This document contains no calculations or measurements, only machine-learned estimates of what each named method would give. Some random noise has been added.

The ML-predicted HSE06 functional places the pairing energy (isolated neutral defects minus neutral pair, positive if bound) for the first-neighbour pair formed by C at an interstitial site and S at an interstitial site in bulk 2H-MoS2 at 0.17 eV.
In the ML-predicted HSE06 description of litharge-type SnO with an interstitial Nb atom sitting right next to one Cu atom in place of a host Sn atom, the binding energy (energy released when two neutral defects form a neutral pair) is about 1.38 eV.
For the nearest-neighbour configuration of substitutional Au on the Y site and Bi at a site normally held by O in bixbyite Y2O3, the defect binding energy (pair and separate parts all uncharged, positive means bound) expected from ML-predicted HSE06 is 3.3 eV.
For the complex binding energy (sum of the two neutral formation energies minus that of the neutral pair) for a complex of a single P atom replacing W and an extra Ta atom on the monolayer at nearest-neighbour separation in monolayer WSe2, the ML-predicted HSE06 value is 3.86 eV.
We consider a defect pair in bixbyite Sc2O3 with an interstitial Ti atom next to the O vacancy, for which the ML-predicted HSE06 pair stabilization energy (energy saved by combining two neutral defects into a neutral complex) is about 1.0 eV.
For a system consisting of the nearest-neighbour configuration of Si at a site normally held by Mo and an added O atom on top of the layer in monolayer MoSe2, the ML-predicted HSE06 neutral-state binding energy is about 1.8 eV.
The short answer is that the ML-predicted HSE06 pair binding energy (energy of the isolated neutral defects minus that of the neutral pair) for HfSiO4 with H at an interstitial site sitting right next to a single Pt interstitial is 1.7 eV.
What does ML-predicted HSE06 give for the defect-defect binding energy of a defect pair in rhombohedral LaAlO3 with a single Ti atom replacing Al next to Sr substituting for La (remark: all defects neutral)? about 4.7 eV.
Density functional theory with ML-predicted HSE06 puts the pair binding energy for Mo at an interstitial site paired with substitutional Cr on the In site at nearest-neighbour distance in In0.5Ga0.5As, with In and Ga in alternate (001) planes (the real alloy is mostly random) (remark: all defects neutral) at 1.85 eV.
For Zr at an interstitial site directly beside one F atom in an interstitial position in In0.5Ga0.5As, with In and Ga in alternate (001) planes (the real alloy is mostly random) (remark: all defects neutral), the defect-pair binding energy expected from ML-predicted HSE06 is 1.4 eV.
For an interstitial Cl atom paired with interstitial Ni at nearest-neighbour distance in SnO2, ML-predicted HSE06 gives the pairing energy (isolated neutral defects minus neutral pair, positive if bound) as 1.7 eV.
The predicted defect binding energy (pair and separate parts all uncharged, positive means bound) for a pair of adjacent defects in fluorite CaF2 comprising one F atom in an interstitial position and Si occupying one Ca site, using ML-predicted HSE06, is 6.61 eV.
Checked the ML-predicted HSE06 binding energy (drop in energy from two distant neutral defects to one neutral pair) for a complex of the Bi-on-Ti substitution and Zr on the Ti sublattice at nearest-neighbour separation in SrTiO3 (I4/mcm) and got 0.6 eV.
The neutral-state binding energy obtained with ML-predicted HSE06 for the first-neighbour pair formed by substitutional Te on the S site and an extra Li atom between lattice sites in bulk 2H-WS2 is about 0.5 eV.
The ML-predicted HSE06 number for the pair dissociation energy (energy needed to split the neutral pair into isolated neutral defects) of a complex of one Cu atom in an interstitial position and substitutional Ru on the Cd site at nearest-neighbour separation in CdTe is about 0.8 eV.
According to ML-predicted HSE06, the pair stabilization energy (energy saved by combining two neutral defects into a neutral complex) for a single N interstitial adjacent to Pd at an interstitial site in α-Al2O3 equals about 5.0 eV.
